Surrogate-model predictions for possibly hypothetical materials (not calculations)

Formula; Symmetry; System; Functional; Remark; Result
KNaBeF4; P2_1/m, monoclinic; -; ML-HSE06 hybrid DFT; -; estimated band gap 9.42 eV
TiAl(101) on Nb-ended NbB2(0001) (aluminium diboride structure); -; -; ML-r2SCAN+rVV10; this method failed a lab check; work of interfacial separation per unit area 4.55 J m-2
Ca3Zr3MnO10; P1, triclinic; O vacancy (V_O), in the growth regime where the defect forms most readily; ML-r2SCAN with HSE06 band edges; further charges may be stable; defect formation energy with EF halfway between the VBM and CBM 1.76 eV
Hf3RhN2; Cmcm, orthorhombic; -; ML-r2SCAN meta-GGA; -; estimated band gap 0.00 eV